According to ML-r2SCAN+D3, amorphous As27Si17Ge8Se39Te9 (remark: a learned potential made the glass) has a formation energy per atom of -0.13 eV/atom.

At the ML-DFT (r2SCAN) level, Al0.47Si0.35Y0.18O1.391N0.19 glass (remark: a learned potential made the glass) shows a formation energy per atom of -2.93 eV/atom.